Neural-network predictions for materials that may not exist

compound  functional  remark  hole barrier from the first layer into the second [eV]
Hg$_{0.125}$Zn$_{0.75}$Mg$_{0.125}$S/GaSb heterojunction on a (110) AlSb substrate  ML-HSE06 + spin-orbit coupling  this method failed a lab check  -1.4